At the ML-r2SCAN+rVV10 with HSE06 band edges level, monolayer arsenene on Cu(110) (remark: this method failed a lab check) shows a φBn of 0.64 eV.